Li₂Mg₂Zn₂PdAu [P4/mmm] by ML-r2SCAN → avg. Im ε_inter for λ from 800 to 2500 nm 31
Y₈CAs₃Te₃ [R-3m] by ML-r2SCAN+rVV10 → avg. Im ε_inter for λ from 800 to 2500 nm 11
FeZnSi [Pmmm] by ML-r2SCAN → avg. Im ε_inter for λ from 800 to 2500 nm 21
Ba₂V₅Au₄ [Fmmm] by ML-r2SCAN+rVV10 → avg. Im ε_inter for λ from 800 to 2500 nm 28
Co₂LiPtN [P4/mmm] by ML-r2SCAN → avg. Im ε_inter for λ from 800 to 2500 nm 36
S3ZrCu8 [P3m1] by ML-r2SCAN → avg. Im ε_inter for λ from 800 to 2500 nm 30
Hf₄InC₂Sb [P-6m2] by ML-r2SCAN → avg. Im ε_inter for λ from 800 to 2500 nm 33
EuNb₄AgPd₃Ru₅ [Amm2] by ML-r2SCAN → avg. Im ε_inter for λ from 800 to 2500 nm 44
ErCrCo3Ni2O12 [P-62m] by ML-r2SCAN → avg. Im ε_inter for λ from 800 to 2500 nm 5
Mn₅Zn₈Sn [P2/c] by ML-r2SCAN → avg. Im ε_inter for λ from 800 to 2500 nm 56
Y₆AlZn₄Pd₁₂ [P4/nmm] by ML-r2SCAN → avg. Im ε_inter for λ from 800 to 2500 nm 39
ZnTi2F9 [R-3m] by ML-r2SCAN → avg. Im ε_inter for λ from 800 to 2500 nm 0
Mg₂IrTe [R-3m] by ML-r2SCAN+rVV10 → avg. Im ε_inter for λ from 800 to 2500 nm 3
LaYTi₂Ge₂ [P-3m1] by ML-r2SCAN → avg. Im ε_inter for λ from 800 to 2500 nm 24
Ti6Pd2Se [C2/m] by ML-r2SCAN → avg. Im ε_inter for λ from 800 to 2500 nm 43
BaPd₂Ag₄ [Fm-3m] by ML-r2SCAN → avg. Im ε_inter for λ from 800 to 2500 nm 32
ZrIn2Ga10Co5 [P6/mmm] by ML-r2SCAN → avg. Im ε_inter for λ from 800 to 2500 nm 38
NaTl3Si2 [Imm2] by ML-r2SCAN → avg. Im ε_inter for λ from 800 to 2500 nm 27
Mg₂Pt₃Al₆ [P-62m] by ML-r2SCAN → avg. Im ε_inter for λ from 800 to 2500 nm 53
Ni5BiSb [P4/mmm] by ML-r2SCAN → avg. Im ε_inter for λ from 800 to 2500 nm 41
Ca₃RhC₄ [Immm] by ML-r2SCAN → avg. Im ε_inter for λ from 800 to 2500 nm 6
La₃Ni₄Si₂ [P1] by ML-r2SCAN → avg. Im ε_inter for λ from 800 to 2500 nm 40
YHfRh₄ [F-43m] by ML-r2SCAN → avg. Im ε_inter for λ from 800 to 2500 nm 60
La₈CoGa₂ [Immm] by ML-r2SCAN → avg. Im ε_inter for λ from 800 to 2500 nm 53